Compound	Symmetry	Method	Remark	Highest phonon wavenumber at q = 0 (without LO–TO splitting) [cm-1]
monoclinic SrNi3O8	C2/m	ML-r2SCAN+U	without LO-TO splitting	809
orthorhombic Bi2Fe2O5	Ima2	ML-r²SCAN	without LO-TO splitting	592
Li2NiZrO4	P2/m	ML-r2SCAN+U	without LO-TO splitting	642
Ba2Sr2Pu2Pd3O14	P-1	ML-r²SCAN	without LO-TO splitting	660
cubic TmRh3C	Pm-3m	ML-r²SCAN	without LO-TO splitting	365
monoclinic La(SH)2Br	P2_1/m	ML-r²SCAN	without LO-TO splitting	2843
BaCo4InO7	P1	ML-r2SCAN+U	without LO-TO splitting	658
trigonal K3Li(SeO4)2	P-3m1	ML-r²SCAN	without LO-TO splitting	934
rhombohedral Ca2AlSbO6	R-3	ML-r²SCAN	without LO-TO splitting	801
HoAlO3	Pnma	ML-r²SCAN	without LO-TO splitting	735
monoclinic Cs2Mg3F8	C2/m	ML-r²SCAN	without LO-TO splitting	516
tetragonal LaY2Ag3O6	P-42_1m	ML-r2SCAN+rVV10	without LO-TO splitting	618
orthorhombic Ba2MgO3	Pnma	ML-r2SCAN+rVV10	without LO-TO splitting	571
triclinic MgIn2Ga2NiO8	P-1	ML-r²SCAN	without LO-TO splitting	697
rhombohedral Y9Ga5S21	R3	ML-HSEsol	without LO-TO splitting	409
cubic Sr2NiUO6	Fm-3m	ML-r2SCAN+U	without LO-TO splitting	784